CaZrV2O8 [I-4m2], interstitial Na
functional: ML-HSE06
remark: further charges may be stable
charge-state transition level (+/0) referenced to the VBM: 3.39 eV

Zr3SiO8 [C222], Zr vacancy
functional: ML-HSE06
remark: further charges may be stable
charge-state transition level (+/0) referenced to the VBM: 1.25 eV

KRbC2O4 [P3], Rb vacancy
functional: ML-r2SCAN with HSE06 band edges
remark: further charges may be stable
charge-state transition level (+/0) referenced to the VBM: 0.74 eV

Cs2Al4SiP6 [Pnnm], interstitial Al
functional: ML-HSE06
remark: further charges may be stable
charge-state transition level (+/0) referenced to the VBM: 1.80 eV

SrAg2Se2 [I4/mmm], Sr on Ag's site
functional: ML-r2SCAN with HSE06 band edges
remark: further charges may be stable
charge-state transition level (+/0) referenced to the VBM: 1.32 eV

HgRh2Se4 [Fd-3m], Ga on Hg's site
functional: ML-HSE06
remark: further charges may be stable
charge-state transition level (+/0) referenced to the VBM: 0.94 eV

IrKSe$_{2}$ [P$\bar{3}$m1, no. 164], selenium antisite on the iridium site ($\mathrm{Se_{Ir}}$)
functional: ML-HSE06
remark: further charges may be stable
charge-state transition level (+/0) referenced to the VBM: 0.57 eV

tohdite (Al$_{5}$O$_{8}$H), missing hydrogen atom ($\mathrm{v_{H}}$)
functional: ML-r2SCAN with HSE06 band edges
remark: further charges may be stable
charge-state transition level (+/0) referenced to the VBM: 0.83 eV

Y$_{2}$PbF$_{8}$ [C2/m, no. 12], lead self-interstitial ($\mathrm{Pb_{i}}$)
functional: ML-r2SCAN with HSE06 band edges
remark: further charges may be stable
charge-state transition level (+/0) referenced to the VBM: 5.24 eV

NbGaBa$_{2}$O$_{6}$ [Fm$\bar{3}$m, no. 225], fluorine dopant on an oxygen site ($\mathrm{F_{O}}$)
functional: ML-HSE06
remark: further charges may be stable
charge-state transition level (+/0) referenced to the VBM: 4.01 eV

ZnCd$_{2}$Se$_{3}$ [Imm2, no. 44], indium dopant on a cadmium site ($\mathrm{In_{Cd}}$)
functional: ML-HSE06
remark: further charges may be stable
charge-state transition level (+/0) referenced to the VBM: 1.71 eV

PtSi$_{3}$P$_{2}$ [P1, no. 1], oxygen dopant on a phosphorus site ($\mathrm{O_{P}}$)
functional: ML-DD-RSH-CAM
remark: further charges may be stable
charge-state transition level (+/0) referenced to the VBM: 0.52 eV

sodium pertechnetate [I4$_{1}$/a, no. 88], sodium self-interstitial ($\mathrm{Na_{i}}$)
functional: ML-DD-RSH-CAM
remark: further charges may be stable
charge-state transition level (+/0) referenced to the VBM: 4.72 eV

silver metaborate [Cc, no. 9], silicon dopant on a boron site ($\mathrm{Si_{B}}$)
functional: ML-DD-RSH-CAM
remark: further charges may be stable
charge-state transition level (+/0) referenced to the VBM: 1.80 eV

BaLi6Ca2LaAs5 [P21/c], interstitial Ba
functional: ML-r2SCAN+rVV10 with HSE06 band edges
remark: further charges may be stable
charge-state transition level (+/0) referenced to the VBM: 1.20 eV

Li2Si7As6 [C2/m], As vacancy
functional: ML-DD-RSH-CAM
remark: further charges may be stable
charge-state transition level (+/0) referenced to the VBM: 0.52 eV